Estimates, from a fitted model

Columns: ML-estimated band gap [eV]; ML-estimated incompressibility [gigapascals]
K4CdH6 | 4.30 15.5
Ag1 Mo2 O8 Yb1 | 3.20 96
Br1 O2 P1 Pb1 | 3.49 41.1
CuInP2Se5.7S0.3 | 1.51 32.2
Ga2Te2Se0.9S0.1 | 1.33 37.3
CaFe3Ge2HO9 | 2.43 126
H8 Mg1 Tb2 | 2.88 68
LiGa0.3In0.7Te2 | 1.77 29.1
Zn0.8Co0.2Te1.88 | 0.79 41.8
Ba0.3Sr0.7Cl2 | 7.36 32.8
Ca0.1Sr0.9Ta2Bi2O9 | 4.10 89
Na3Fe2BiO6 | 1.97 86
Cd0.5Mg0.5Se | 2.80 52
CaIn2Te4 | 1.20 24.8
CaGe0.24Si0.76O3 | 6.24 99
NH4H2VO4 | 3.71 24.3